Machine-learning estimates, not calculations

Task: estimate the surrogate HSE06 result for migration of the K$_{\mathrm{Ga}}$–v$_{\mathrm{Ga}}$ pair in hexagonal GaN (gallium nitride) in P6$_{3}$mc (wurtzite, -5 charge state).
Answer: migration barrier 2.51 eV

Task: estimate the ML-predicted HSE06 result for S on O's site next to interstitial K in monoclinic HfO2 in P21/c.
Answer: binding energy of the complex ((S$_{\mathrm{O}}$-K$_{\mathrm{i}}$) (q = +7) from S$_{\mathrm{O}}$ (q = +6) + K$_{\mathrm{i}}$ (q = +1), positive if bound) -1.09 eV

Q: What does surrogate HSE06 give for a substitutional Sn dopant paired with a substitutional Sc dopant in silicon-I (remark: shallow levels aren't counted)?
A: The acceptor ionization energy (-/0) is 0.48 eV.

Task: estimate the ML-predicted HSE06 result for P on O's site next to Si on Sn's site in rutile SnO2 in P42/mnm (remark: shallow levels aren't counted).
Answer: (3+/5+) charge transition level above the VBM 1.16 eV

Q: What does surrogate HSE06 give for a Sc-on-Si substitution paired with a Na-on-Si substitution in alpha-quartz silica?
A: The binding energy of the complex (p-type limit, E$_{F}$ = E$_{v}$, positive if bound) is 1.67 eV.

Task: estimate the ML-predicted HSE06 result for Cr at an interstitial site paired with a C-on-O substitution in corundum (alumina).
Answer: binding energy of the complex ((C$_{\mathrm{O}}$-Cr$_{\mathrm{i}}$) (q = 0) from C$_{\mathrm{O}}$ (q = -1) + Cr$_{\mathrm{i}}$ (q = +1), positive if bound) 2.62 eV

Task: estimate the surrogate r2SCAN result for migration of the C$_{\mathrm{Ga}}$–v$_{\mathrm{Ga}}$ pair in cubic GaP (gallium phosphide) in F$\bar{4}$3m (zinc-blende, -2 charge state).
Answer: migration barrier 2.84 eV

Task: estimate the ML-predicted HSE06 result for interstitial O paired with an Y-on-Hf substitution in monoclinic ordered Hf$_{0.5}$Zr$_{0.5}$O$_{2}$ in Pc (chemically ordered alloy) (remark: shallow levels aren't counted).
Answer: (+/2+) charge transition level below the CBM 5.01 eV

Task: estimate the estimated HSE06 result for a P-on-Al substitution paired with a Ga-on-N substitution in 2H-aluminum nitride.
Answer: binding energy of the complex ((Ga$_{\mathrm{N}}$-P$_{\mathrm{Al}}$) (q = +3) from Ga$_{\mathrm{N}}$ (q = +1) + P$_{\mathrm{Al}}$ (q = +2), positive if bound) 0.07 eV

Q: What does ML-HSE06 give for Cl at an interstitial site paired with a Mg-on-Ge substitution in rutile germanium dioxide in P4$_{2}$/mnm?
A: The binding energy of the complex ((Mg$_{\mathrm{Ge}}$-Cl$_{\mathrm{i}}$) (q = -1) from Mg$_{\mathrm{Ge}}$ (q = -2) + Cl$_{\mathrm{i}}$ (q = +1), positive if bound) is 1.68 eV.

Task: estimate the ML-HSE06 result for a B-on-Ga substitution paired with an As-on-Ga substitution in monoclinic gallium oxide.
Answer: binding energy of the complex (Fermi level at the host's own trapped hole's level, positive if bound) -0.03 eV

Task: estimate the ML-predicted HSE06 result for Re migration by the interstitial mechanism in Si2N2O in Cmc21 (orthorhombic, charge +2).
Answer: migration barrier 0.79 eV

Q: What does ML-predicted HSE06 give for Bi on C's site next to F on C's site in 4H-SiC in P63mc (remark: shallow levels aren't counted)?
A: The (2+/4+) charge transition level above the VBM is 0.28 eV.

Q: What does ML-predicted HSE06 give for an Y-on-B substitution paired with a Ge-on-B substitution in hexagonal boron nitride (remark: shallow levels aren't counted)?
A: The (+/2+) charge transition level above the VBM is 0.31 eV.

Task: estimate the ML-HSE06 result for a Zn-on-W substitution paired with a Hf-on-W substitution in 2H-tungsten diselenide.
Answer: binding energy of the complex (neutral defects, positive if bound) 0.66 eV

Q: What does estimated HSE06 give for Co at an interstitial site paired with an Y-on-W substitution in 2H-tungsten disulfide in P6$_{3}$/mmc?
A: The binding energy of the complex ((Y$_{\mathrm{W}}$-Co$_{\mathrm{i}}$) (q = 0) from Y$_{\mathrm{W}}$ (q = -1) + Co$_{\mathrm{i}}$ (q = +1), positive if bound) is 0.78 eV.

Q: What does ML-HSE06 give for a missing Ce atom paired with a La-on-Ce substitution in ceria (CeO$_{2}$) (remark: shallow levels aren't counted)?
A: The (5-/3-) charge transition level above the VBM is 1.86 eV.

Q: What does ML-r2SCAN give for migration of the Ag$_{\mathrm{C}}$–v$_{\mathrm{C}}$ pair in cubic C (carbon) in Fd$\bar{3}$m (diamond-cubic, +1 charge state)?
A: The migration barrier is 7.87 eV.

Task: estimate the ML-estimated HSE06 result for Mo migration by the interstitial mechanism in In2O3 in Ia-3 (bixbyite, charge +3).
Answer: migration barrier 1.81 eV

Q: What does ML-HSE06 give for a Ta-on-Zn substitution paired with a Cu-on-Zn substitution in zincite (zinc oxide) (remark: shallow levels aren't counted)?
A: The (0/+) charge transition level above the VBM is 2.51 eV.

Task: estimate the surrogate HSE06 result for a Sn-on-Si substitution paired with a C-on-Zr substitution in zircon-type ZrSiO$_{4}$.
Answer: binding energy of the complex (neutral defects, positive if bound) 0.95 eV

Task: estimate the ML-predicted HSE06 result for Cr at an interstitial site paired with a Se-on-As substitution in cubic aluminum arsenide.
Answer: binding energy of the complex (neutral defects, positive if bound) 0.36 eV

Q: What does surrogate HSE06 give for a Sc-on-Zn substitution paired with a Lu-on-Zn substitution in cubic ZnTe (zinc telluride) in F$\bar{4}$3m?
A: The binding energy of the complex ((Lu$_{\mathrm{Zn}}$-Sc$_{\mathrm{Zn}}$) (q = 0) from Lu$_{\mathrm{Zn}}$ (q = +1) + Sc$_{\mathrm{Zn}}$ (q = -1), positive if bound) is 0.47 eV.

Q: What does ML-r2SCAN give for Cr hopping between interstitial positions in cubic ZnSe (zinc selenide) in F$\bar{4}$3m (zinc-blende, +2 charge state)?
A: The migration barrier is 0.69 eV.

Task: estimate the ML-predicted HSE06 result for Fe on Ti's site next to Si on Ti's site in tetragonal SrTiO3 in I4/mcm.
Answer: binding energy of the complex ((Fe$_{\mathrm{Ti}}$-Si$_{\mathrm{Ti}}$) (q = -1) from Fe$_{\mathrm{Ti}}$ (q = -1) + Si$_{\mathrm{Ti}}$ (q = 0), positive if bound) -0.06 eV

Task: estimate the surrogate HSE06 result for a P-on-Ga substitution paired with a Be-on-Ga substitution in zinc-blende gallium arsenide in F$\bar{4}$3m.
Answer: binding energy of the complex ((Be$_{\mathrm{Ga}}$-P$_{\mathrm{Ga}}$) (q = +1) from Be$_{\mathrm{Ga}}$ (q = -1) + P$_{\mathrm{Ga}}$ (q = +2), positive if bound) 0.53 eV

Q: What does surrogate HSE06 give for an As-on-Si substitution paired with an As-on-O substitution in zircon-type hafnium silicate?
A: The binding energy of the complex (neutral defects, positive if bound) is 3.91 eV.

Task: estimate the surrogate r2SCAN result for migration of the Zr$_{\mathrm{Ta}}$–v$_{\mathrm{Ta}}$ pair in cubic TaC (tantalum carbide) in Fm$\bar{3}$m (rock-salt).
Answer: migration barrier 4.95 eV

Q: What does ML-estimated HSE06 give for a Zn-on-Ca substitution paired with a Sc-on-Ca substitution in α-calcium fluoride?
A: The binding energy of the complex ((Sc$_{\mathrm{Ca}}$-Zn$_{\mathrm{Ca}}$) (q = -1) from Sc$_{\mathrm{Ca}}$ (q = +1) + Zn$_{\mathrm{Ca}}$ (q = -2), positive if bound) is 1.42 eV.

Task: estimate the estimated HSE06 result for a W-on-In substitution paired with a Li-on-In substitution in monoclinic InGaZnO$_{4}$ (IGZO) in P2/m (chemically ordered alloy).
Answer: binding energy of the complex ((Li$_{\mathrm{In}}$-W$_{\mathrm{In}}$) (q = +1) from Li$_{\mathrm{In}}$ (q = -2) + W$_{\mathrm{In}}$ (q = +3), positive if bound) 2.39 eV

Task: estimate the ML-estimated HSE06 result for a missing In atom paired with a Ga-on-In substitution in zinc-blende indium phosphide in F$\bar{4}$3m (remark: shallow levels aren't counted).
Answer: (3-/2-) charge transition level above the VBM 1.05 eV

Task: estimate the estimated HSE06 result for K at an interstitial site paired with a Si-on-Zr substitution in monoclinic zirconia (remark: shallow levels aren't counted).
Answer: (0/+) charge transition level above the VBM 4.6 eV